compound & space group & system & functional & frequency ω at which the normalized cumulative κ$_L$ reaches 50% [cm^-1] \\
\hline
MgBeTeSe & R3m, rhombohedral & T = 300 K & ML-r²SCAN+rVV10 & 63 \\
Li$_2$Mn$_3$Rh$_2$O$_{10}$ & I4$_1$, tetragonal & T = 300 K & ML-DFT (r2SCAN) & 73 \\
BaP & R-3m & at 300 K & ML-r²SCAN+rVV10 & 38 \\
V$_4$Ni$_3$Pb$_3$S$_8$O$_6$ & P$\bar{1}$, triclinic & T = 300 K & ML-DFT (r2SCAN) & 38 \\
SnUO$_4$ & Pbcm, orthorhombic & T = 300 K & ML-DFT (r2SCAN) & 55 \\
K2RbTl3Te6 & P-1 & at 300 K & ML-DFT (r2SCAN) & 17 \\
SrAu$_2$GeSe$_3$S & P1, triclinic & T = 300 K & ML-r²SCAN+rVV10 & 26 \\
Gd$_5$Ru$_2$O$_{12}$ & C2/m, monoclinic & T = 300 K & ML-DFT (r2SCAN) & 58 \\
Ca$_2$Ge$_6$AsN$_{11}$ & P2$_1$, monoclinic & T = 300 K & ML-DFT (r2SCAN) & 64 \\
Y$_2$VMoO$_6$ & R3, rhombohedral & T = 300 K & ML-r²SCAN+U & 66 \\
ZnBiSe$_2$ & Pnma, orthorhombic & T = 300 K & ML-r²SCAN+rVV10 & 26 \\
Y$_3$Mg$_2$VSe$_8$ & R$\bar{3}$m, rhombohedral & T = 300 K & ML-DFT (r2SCAN) & 34 \\